formula  functional  remark  work per unit area to separate the interface into two free surfaces [J/m²]
monoclinic HfSe₃(001) on top of cubic PaN(110)  ML-r2SCAN+rVV10  this method failed a lab check  2.08
Fd-3m YNi2(110) on P63mc ZnO(11-20)  ML-r2SCAN+rVV10  this method failed a lab check  2.77